Predictions of a model fitted to DFT for real and hypothetical materials (not calculations):

We ran ML-r2SCAN+rVV10 with HSE06 band edges on Pnnm FeAs₂(010) on I4̄2d MgSiAs₂(110) and found that its valence offset (film less substrate) is -0.11 eV.
We ran ML-r2SCAN+rVV10 with HSE06 band edges on I4̄2m Cu₂CdSnS₄(103) on P6₃/mmc MoSe₂(0001) and found that its valence offset (film less substrate) is -0.11 eV.
We ran ML-r2SCAN+rVV10 with HSE06 band edges on I4̄2d AgGaS₂(101) on Pa3̄ PtP₂(110) and found that its valence offset (film less substrate) is -0.41 eV.
When P-31m CdAs2O6(10-11) on Pnma LaFeO3(100) is calculated with ML-r2SCAN+rVV10 with HSE06 band edges, the valence offset (film less substrate) is -1.36 eV.
When P6₃/mmc CuAlO₂(101̄0) on Fm3̄m BaO(100) is calculated with ML-r2SCAN+rVV10 with HSE06 band edges, the valence offset (film less substrate) is -0.99 eV.
We ran ML-r2SCAN+rVV10 with HSE06 band edges on I4̄3d Bi₄Ge₃O₁₂(100) on P6₃/mmc Al₅C₃N(0001) and found that its valence offset (film less substrate) is -2.08 eV.
We ran ML-r2SCAN+rVV10 with HSE06 band edges on Fm3̄m LiBr(100) on I4₁/amd YVO₄(110) and found that its valence offset (film less substrate) is 1.85 eV.
When Pm3̄m CsBr(110) on F4̄3m SiGe(110) is calculated with ML-r2SCAN+rVV10 with HSE06 band edges, the valence offset (film less substrate) is -2.87 eV.
We ran ML-r2SCAN+rVV10 with HSE06 band edges on I4/mcm TlInTe₂(100) on P3̄m1 ZrS₂(0001) and found that its valence offset (film less substrate) is 1.11 eV.
When Fm3̄m LiCl(100) on Pca2₁ ZrO₂(110) is calculated with ML-r2SCAN+rVV10 with HSE06 band edges, the valence offset (film less substrate) is -0.28 eV.
When F4̄3m BN(110) on Pnma BaCl₂(001) is calculated with ML-r2SCAN+rVV10 with HSE06 band edges, the valence offset (film less substrate) is 0.23 eV.
When P6₃/mmc MoS₂(0001) on P6₃/mmc CuAlO₂(101̄0) is calculated with ML-r2SCAN+rVV10 with HSE06 band edges, the valence offset (film less substrate) is 0.51 eV.
We ran ML-r2SCAN+rVV10 with HSE06 band edges on I-42d SiO2(001) on P3221 SiO2(01-11) and found that its valence offset (film less substrate) is -0.37 eV.
When P4₂/mnm MgF₂(110) on P4̄m2 InGaSb₂(112) [zincblende (110)] is calculated with ML-r2SCAN+rVV10 with HSE06 band edges, the valence offset (film less substrate) is -6.78 eV.
When Pnnm PtO₂(100) on Fm3̄m CaS(100) is calculated with ML-r2SCAN+rVV10 with HSE06 band edges, the valence offset (film less substrate) is -0.01 eV.
We ran ML-r2SCAN+rVV10 with HSE06 band edges on C2/c LiTa₃O₈(110) on P4/nmm Bi₂OS₂(001) and found that its valence offset (film less substrate) is -3.14 eV.
We ran ML-r2SCAN+rVV10 with HSE06 band edges on Pm-3m CsPbCl3(100) on Ia-3 Gd2O3(110) (remark: 4f levels left out) and found that its valence offset (film less substrate) is 2.38 eV.
We ran ML-r2SCAN+rVV10 with HSE06 band edges on Pbcn MgNb₂O₆(010) on Pnma NdGaO₃(001) (remark: 4f levels left out) and found that its valence offset (film less substrate) is -0.52 eV.
When Pm3̄m RbGeI₃(110) on Fd3̄m C(110), lattice match 2 is calculated with ML-r2SCAN+rVV10 with HSE06 band edges, the valence offset (film less substrate) is 2.09 eV.
We ran ML-r2SCAN+rVV10 with HSE06 band edges on Cmcm BaZnOS(010) on Cmce LaOS(201) and found that its valence offset (film less substrate) is -1.25 eV.
We ran ML-r2SCAN+rVV10 with HSE06 band edges on P-3m1 CaZn2As2(10-11) on I4/mmm K2HgO2(110), fit 2 and found that its valence offset (film less substrate) is 2.98 eV.
We ran ML-r2SCAN+rVV10 with HSE06 band edges on R3̄c Ga₂O₃(011̄2) on I4/mmm Sr₂TiO₄(001) and found that its valence offset (film less substrate) is -0.09 eV.
When Fm3̄m BaF₂(111) on Pm3̄m LaAlO₃(110) is calculated with ML-r2SCAN+rVV10 with HSE06 band edges, the valence offset (film less substrate) is -3.04 eV.
We ran ML-r2SCAN+rVV10 with HSE06 band edges on Cmcm NaAlF4(010) on Fd-3m Ge(100), fit 3 and found that its valence offset (film less substrate) is -5.53 eV.